Estimates, from a fitted model

# ML-estimated volume per atom [Å³]; ML-estimated shear modulus [GPa]; ML-estimated enthalpy of formation [eV atom⁻¹]; ML-estimated thermal conductivity [W/m·K]
KCrS3 (C222_1) = 24 12.0 -0.92 1.47
Ru2Zr4P (Fd-3m) = 18.0 58 -0.84 3.64
LuKSe2O6 = 16.3 18.9 -1.98 1.77
Gd2InPO7 = 12.6 60 -3.12 1.92
WNaK2F6 = 15.4 20.1 -2.85 1.61
Rb2MgB4H20N4 = 10.4 9.7 -0.39 1.51
Cs2CuS8Si3 = 26 10.8 -1.07 0.87
Gd6MnSb0.2Bi1.8 = 29 27.0 -0.61 1.41
BaRbSb = 44 9.8 -0.89 0.81
V2H4C6Se4Cl5 = 18.3 7.4 -0.29 2.03
Ag2In2CrTaO8 = 12.6 56 -1.93 1.90
Si12H7NOW (P2_1/c) = 15.4 23.0 -0.19 3.57
HfAsS = 18.3 69 -1.31 3.95
Fe0.22Co0.78In2O4 = 12.3 59 -1.75 5.5
NiTaP8 = 15.1 95 -0.39 6.0
CoV2SrO7 = 13.0 35.4 -2.45 1.95